Machine-learning estimates, not calculations

{"compound": "diamond", "system": "Co_i defect with one S atom in place of a host C atom as its nearest neighbour", "method": "ML-predicted HSE06", "remark": "shallow levels aren't counted", "E_C − ε(0/-1) [eV]": 0.91}
{"compound": "bulk 2H-MoS2", "system": "Zn on Mo's site next to interstitial O", "method": "ML-HSE06", "binding energy of the -2 complex [eV]": 0.1}
{"compound": "α-Al2O3", "system": "interstitial Cl next to interstitial N", "method": "surrogate HSE06", "energy gain upon Cl_i(+1) + N_i(0) → Cl_i–N_i(+1) [eV]": 1.25}
{"compound": "h-BN", "space_group": "P63/mmc", "system": "Mo on B's site next to a vacancy of B", "method": "ML-estimated HSE06", "remark": "shallow levels aren't counted", "ε(+1/0) − E_V [eV]": 1.55}
{"compound": "monoclinic ZrO2", "system": "Y_Zr-Li_i pair", "method": "estimated HSE06", "binding energy (positive if they attract) (between neutral defects) [eV]": 4.88}
{"compound": "β-Ga2O3", "space_group": "C2/m", "system": "N on the O site paired with P substituting for O", "method": "ML-estimated HSE06", "remark": "shallow levels aren't counted", "E(+2/0) − E_VBM [eV]": 2.36}
{"compound": "3C-SiC", "system": "Hf occupying one Si site in the first coordination shell of an extra Be atom between lattice sites", "method": "ML-HSE06", "remark": "shallow levels aren't counted", "ε(+2/0) above the valence band maximum [eV]": 2.12}
{"compound": "monoclinic HfO2", "system": "substitutional C on the O sublattice paired with P on the Hf site", "method": "surrogate HSE06", "binding energy (positive if they attract) (C_O(+4) + P_Hf(+1) → C_O–P_Hf(+5)) [eV]": 1.75}
{"compound": "wurtzite GaN", "space_group": "P63mc", "system": "Mn_Ga-Y_Ga complex", "method": "ML-estimated HSE06", "stabilization energy of the pair in Mn_Ga(+1) + Y_Ga(0) → Mn_Ga–Y_Ga(+1) [eV]": 0.26}
{"compound": "alpha-quartz SiO2", "system": "O interstitial with Al occupying one Si site as its nearest neighbour", "method": "ML-HSE06", "fixed-charge binding energy (q = -3) [eV]": -1.47}
{"compound": "cubic Y2O3", "space_group": "Ia-3", "system": "S on the O sublattice in the first coordination shell of Sn occupying one Y site", "method": "ML-estimated HSE06", "remark": "shallow levels aren't counted", "transition level above valence band (-1/-2) [eV]": 5.3}
{"compound": "cubic InP", "space_group": "F-43m", "system": "complex of one Li atom in place of a host In atom and the Na interstitial at nearest-neighbour separation", "method": "ML-HSE06", "pair binding energy for a Fermi level at the valence band's top [eV]": 0.47}
{"compound": "zinc-blende CdTe", "system": "Mo(i) in charge state +1", "method": "ML-r2SCAN", "kinetic barrier to long-range diffusion [eV]": 0.72}
{"compound": "InGaZnO4", "space_group": "P2/m", "system": "Ba on Ga's site next to Hf on Ga's site, an ordered alloy", "method": "ML-predicted HSE06", "charge-conserving binding energy for Ba_Ga(-1) + Hf_Ga(+1) → Ba_Ga–Hf_Ga(0) [eV]": 0.52}
{"compound": "wurtzite BeO", "system": "Na on Be's site next to Te on O's site", "method": "estimated HSE06", "energy gain upon Na_Be(+1) + Te_O(+3) → Na_Be–Te_O(+4) [eV]": 4.03}
{"compound": "orthorhombic Si2N2O", "system": "I_N-V_N complex", "method": "ML-HSE06", "pair binding energy at total charge -2 [eV]": 1.94}
{"compound": "Hf0.5Zr0.5O2 in hafnia's polar orthorhombic form, with Hf and Zr in alternate (001) planes", "system": "Ta on Zr's site next to Zn on Hf's site", "method": "surrogate HSE06", "remark": "shallow levels aren't counted", "position of the 0/-1 level above the VBM [eV]": 1.03}
{"compound": "wurtzite ZnO", "space_group": "P63mc", "system": "As_Zn-O_Zn pair", "method": "ML-estimated HSE06", "binding energy with the Fermi level at the conduction band's bottom [eV]": 2.23}
{"compound": "rock-salt MgO", "system": "complex of an interstitial F atom and an interstitial Cu atom at nearest-neighbour separation", "method": "ML-predicted HSE06", "binding energy of the -2 complex [eV]": 0.11}
{"compound": "α-quartz GeO2", "space_group": "P3121", "system": "Ga on Ge's site next to interstitial vanadium (V, which isn't a vacancy)", "method": "ML-DFT-HSE06", "remark": "shallow levels aren't counted", "ε(2+/+) − Ev [eV]": 0.26}
{"compound": "Si", "system": "Cr(Si) diffusing via V(Si), q = 0, diamond-cubic", "method": "ML-HSE06", "migration barrier [eV]": 1.45}
{"compound": "ZnSe", "system": "Ta on interstitial sites carrying total charge +2, zinc-blende", "method": "ML-r2SCAN", "diffusion barrier [eV]": 1.32}
{"compound": "zinc-blende GaSb", "space_group": "F-43m", "system": "Na_i interstitial beside Lu in place of one Ga atom", "method": "estimated HSE06", "binding energy with the Fermi level at the valence band's top [eV]": 0.1}
{"compound": "hafnon, HfSiO4", "system": "nearest-neighbour pair of one C atom in place of a host Hf atom and substitutional As on the Si site", "method": "ML-estimated HSE06", "binding energy when E_F lies at the valence band's top [eV]": -0.29}